Surrogate-model predictions for possibly hypothetical materials

Calculations on a-As16Sb38Te16Se30 (at.%) with ML-r2SCAN+D3 (remark: a learned potential made the glass) yield an estimated bandgap without tail states of 1.2 eV.
Calculations on amorphous Si66Al30Ta4 oxide with ML-r2SCAN (remark: a learned potential made the glass) yield an estimated E_g (with band tails) of 4.5 eV.
Calculations on a-Ge0.49Mg0.27Ti0.24O1.413N0.211 with ML-HSE06 (remark: a learned potential made the glass) yield an estimated E_g (with band tails) of 3.8 eV.
With ML-r2SCAN, we obtain for a-(SiO2)0.551(Sc2O3)0.232(Al2O3)0.217 (remark: a learned potential made the glass) an estimated E_g (with band tails) of 4.3 eV.
With ML-r2SCAN+D3, we obtain for a-Ga19Ge8Si8Te3Se62 (at.%) (remark: a learned potential made the glass) an estimated bandgap without tail states of 1.7 eV.
With ML-r2SCAN, we obtain for a-Sr0.63Si0.29Ta0.08O1.061N0.233 (remark: a learned potential made the glass) an estimated E_g (with band tails) of 2.9 eV.
Calculations on a-Ta0.81Ge0.19O2.094N0.207 with ML-r2SCAN (remark: a learned potential made the glass) yield an estimated E_g (with band tails) of 3.1 eV.
Calculations on a-(La2O3)0.554(Al2O3)0.232(SiO2)0.214 with ML-HSE06 (remark: a learned potential made the glass) yield an estimated E_g (with band tails) of 5.2 eV.